Estimates for ideal, clean interfaces

According to surrogate r2SCAN+rVV10, the AgCl(100) (Fm-3m)/PbBi2S4(001) (Pnma) interface has a work of separation of 0.66 J/m².
At the surrogate r2SCAN+rVV10 level, the Fe3Si(110) (Fm-3m)/VRh3(100) (Pm-3m) interface shows a work of separation of 5.13 J/m².
At the surrogate r2SCAN+rVV10 level, the BaO(100) (Fm-3m)/Li2S(110) (Fm-3m) interface shows a work of separation of 0.71 J/m².
According to surrogate r2SCAN+rVV10, Pnma LaGaO3(001) on Pm-3m PbTiO3(110) has a work of separation of 2.86 J/m².
According to surrogate r2SCAN+rVV10, the YB12(111) (Fm-3m)/FeSn(10-10) (P6/mmm) interface has a work of separation of 3.43 J/m².
According to surrogate r2SCAN+rVV10, I4/m Ti4O5(101) on Fd-3m TiW(111) [bcc (111)] has a work of separation of 4.57 J/m².
At the surrogate r2SCAN+rVV10 level, the SrSnO3(001) (Pnma)/BiInO3(100) (Pna21) interface shows a work of separation of 2.57 J/m².
According to surrogate r2SCAN+rVV10, Fm-3m NbC(100) on Pbcn Mo2C(111) has a work of separation of 2.97 J/m².
At the surrogate r2SCAN+rVV10 level, the RuAl(100) (Pm-3m)/Ti2O(10-10) (P-3m1) interface shows a work of separation of 6.81 J/m².
At the surrogate r2SCAN+rVV10 level, Rh(001)/berlinite-structured AlPO4(10−12) (remark: this method failed a lab check: a work of adhesion's change between two substrates) shows a work of separation of 0.98 J/m².
At the surrogate r2SCAN+rVV10 level, the AlInN2(100) (Pmc21) [wurtzite (11-20)]/CaZrO3(010) (Pnma) interface shows a work of separation of 2.74 J/m².
At the surrogate r2SCAN+rVV10 level, the Cr2AlC(0001) (P63/mmc)/Ti3Ge(101) (I-4) interface shows a work of separation of 4.53 J/m².
According to surrogate r2SCAN+rVV10, the TlInS2(0001) (P63/mmc)/BiO2(111) (C2/c) interface has a work of separation of 0.49 J/m².
According to surrogate r2SCAN+rVV10, the InSe(0001) (R3m)/MgWO4(010) (P2/c) interface has a work of separation of 0.27 J/m².
At the surrogate r2SCAN+rVV10 level, the Pt(100) (Fm-3m)/Ba2ZnO3(001) (C2/c) interface (remark: this method failed a lab check: work of separation) shows a work of separation of 1.49 J/m².
At the surrogate r2SCAN+rVV10 level, the SrPd5(0001) (P6/mmm)/GaN(10-10) (P63mc) interface (remark: this method failed a lab check: work of separation) shows a work of separation of 2.55 J/m².